Predictions of a model fitted to DFT for possibly hypothetical materials:

Rh(110)/monolayer PdS₂ contact by ML-r2SCAN+rVV10 with HSE06 band edges (remark: this method failed a lab check) => electron barrier 0.87 eV
Au2SbSe3 (Pbcm) by ML-r2SCAN+rVV10 => shear modulus 11.8 GPa
tetragonal SrCoRhGe₂ (I4̄m2) by ML-r2SCAN => bulk modulus 79 GPa
TiSbO2 (Pm) by ML-r2SCAN+U => energy of formation -2.31 eV per atom
amorphous 23.5Nb₂O₅-33.6GeO₂-32.2PbO-10.7La₂O₃ (mol%) by ML-r2SCAN (remark: a learned potential made the glass) => static dielectric constant 18.8
β-Al1.5In0.25Ga0.25O3/β-AlGaO3 on β-Al0.25Ga1.75O3(001) by an ML model of a dielectric-dependent hybrid+SOC (remark: this method failed a lab check) => hole barrier from the first layer into the second -0.16 eV
amorphous Si17S26Al57 by ML-r2SCAN+rVV10 (remark: a learned potential made the glass) => Young's modulus 73 GPa
ω-hafnium, dilute Ga dopant by ML-r2SCAN => heat of solution from its element -0.55 eV
cubic RuMoBe₂ (Fm3̄m) by ML-r2SCAN+rVV10 => bulk modulus 224 GPa
monoclinic K₂Na₂HfSe₄ (C2/m) by ML-r2SCAN+rVV10 => mean electron mass 0.60 electron masses
a-Ga₆Ge₁₅Se₇₉ by ML-r2SCAN+rVV10 (remark: a learned potential made the glass) => density 4.26 g/cm³
monoclinic Zr₃O₃N₂ (Cm), Zr self-interstitial, in the growth that favours it most by ML-r2SCAN with HSE06 band edges (remark: further charges may be stable) => formation energy with Fermi level in mid gap 1.29 eV
V2Ag2Rh3Au3Se20 (C2/m) by ML-r2SCAN, quasi-harmonic to first order => mean linear thermal expansion at 300 K by r2SCAN 10.8 10⁻⁶/K
orthorhombic SrMnO₃ (strontium manganite) (Pnma) by ML-r2SCAN => mean lattice thermal conductivity with one isotope of each element at 300 K by the Boltzmann equation in r2SCAN 6.4 W/(m K)
Ag (Fm-3m), dilute Ru solute by ML-r2SCAN => heat of solution from its element 2.03 eV
tetragonal MgTe (magnesium telluride) (I4/m), (310)-oriented surface by ML-r2SCAN+rVV10 => surface energy 0.34 J/m²
rhombohedral Sr₂NdSbO₆ (R3̄) by ML-r2SCAN => static permittivity 19.9
rhombohedral Li₄CaP₂ (R3̄m) by ML-r2SCAN+rVV10 => hole mass 0.60 m_e
monoclinic NaNi₂YFe₂Nb₂O₁₂(111) surface (Cc) by ML-r2SCAN => surface energy 1.22 J/m²
KInW2O8 (C2/c) by ML-r2SCAN => static permittivity 12.2
rhombohedral Y₂C (diyttrium carbide) (R3̄m), (0001)-oriented surface by ML-r2SCAN => surface energy 0.83 J/m²
amorphous 56Sc₂O₃·44Al₂O₃ by ML-r2SCAN+rVV10 (remark: a learned potential made the glass) => Young's modulus 141 GPa
a-Si₀.₅₆Al₀.₃₃Y₀.₁₁O₀.₇₆₄N₀.₆₇₇ by ML-r2SCAN+rVV10 (remark: a learned potential made the glass) => Young's modulus 162 GPa
Ir(111)/rhombohedral trifluoride-structured AlF₃(011̄2) interface by ML-r2SCAN+rVV10 with HSE06 band edges => electron barrier 2.41 eV